These calculated values have been blurred a little, so none is exact.

The entry for SnS2/SbI3 bilayer (remark: this method failed a lab check: barrier for holes) records the approximate r2SCAN+rVV10 with HSE06 band edges hole barrier from the lower sheet into the upper as 1.0 eV.
Based on approximate r2SCAN+rVV10 with HSE06 band edges, the hole barrier from the lower sheet into the upper for HgI2/MoxW1−xS2 (x = 0.75) bilayer (remark: this method failed a lab check: barrier for holes) is estimated at 0.13 eV.
Within approximate r2SCAN+rVV10 with HSE06 band edges, the hole barrier from the lower sheet into the upper for Mo0.25W0.75Te2 on BiOBr (remark: unreliable, as it has next to no gap; this method failed a lab check: barrier for holes) comes to -3.54 eV.
Applied to SnS/ZrSe2 bilayer (remark: unreliable, as it has next to no gap; this method failed a lab check: barrier for holes), approximate r2SCAN+rVV10 with HSE06 band edges gives the hole barrier from the lower sheet into the upper as -0.6 eV.
